Surrogate-model predictions

In0.5Ga0.5As, with In and Ga in alternate (001) planes (the real alloy is mostly random), Nb at a site normally held by In as a nearest neighbour of a single K atom replacing Ga; ML-HSE06; neutral binding energy: 1.18 eV
BN in F-43m, As_B substitutional defect next to In occupying one B site; ML-predicted HSE06; complex binding energy for total charge 0: 0.11 eV
wurtzite AlN in P63mc, nearest-neighbour pair of the Li_i defect and one Lu atom in place of a host Al atom; ML-predicted HSE06; Fermi-level-dependent binding energy at the conduction band's bottom: 0.84 eV
monoclinic HfO2 in P21/c, Cd on Hf's site next to interstitial Cr; ML-predicted HSE06 (remark: shallow levels aren't counted); ε(-1/-2) − E_V: 4.38 eV
wurtzite GaN in P63mc, complex of substitutional Y on the Ga sublattice and Y at a Ga site; surrogate HSE06; binding energy (positive if they attract) (between neutral defects): -0.11 eV
zinc-blende GaAs in F-43m, P on Ga's site next to Sc on Ga's site; ML-predicted HSE06; binding energy for all-neutral constituents: 0.22 eV
zinc-blende SiGe in F-43m, Al_Ge substitution paired with a Pd atom occupying a Si site, an ordered alloy; ML-predicted HSE06; complex binding energy with E_F at the conduction band's bottom: -0.15 eV
α-Al2O3, Be on Al's site next to Si on Al's site; ML-estimated HSE06; binding energy (positive if they attract) (Be_Al(+1) + Si_Al(+1) → Be_Al–Si_Al(+2)): -0.08 eV
rock-salt MgO, +2 state of the Sr interstitial; surrogate r2SCAN; migration barrier: 1.89 eV
silicon, nearest-neighbor pair of an extra, interstitial sodium atom and an iron interstitial; estimated HSE06; charge-conserving binding energy for Fe_i(0) + Na_i(+1) → Fe_i–Na_i(+1): 0.15 eV
argutite (GeO2), Ca replacing a Ge atom paired with Cu on the Ge site; ML-HSE06 (remark: shallow levels aren't counted); -2/-3 level relative to the VBM: 1.98 eV
monoclinic ZrO2, nearest-neighbour pair of an extra Na atom between lattice sites and a single W atom replacing Zr; ML-estimated HSE06 (remark: shallow levels aren't counted); transition level above valence band (+3/+2): 2.81 eV
cubic Y2O3 in Ia-3, Te_O substitution paired with a chlorine interstitial; ML-estimated HSE06; binding energy (attraction positive) for Te_O(+3) + Cl_i(+1) → Te_O–Cl_i(+4): 0.38 eV
4H-SiC, Co atom at an interstitial site beside a N_Si substitution; surrogate HSE06; charge-conserving binding energy for N_Si(0) + Co_i(0) → N_Si–Co_i(0): 2.28 eV
hafnon, HfSiO4, single In atom replacing Si as a nearest neighbour of a single Sc atom replacing Hf; ML-estimated HSE06 (remark: shallow levels aren't counted); position of the -1/-2 level above the VBM: 1.37 eV
ZrSiO4 in I41/amd, Mn on the Zr sublattice with Na substituting for Si as its nearest neighbour; ML-estimated HSE06 (remark: shallow levels aren't counted); ε(-2/-3) above the valence band maximum: 2.71 eV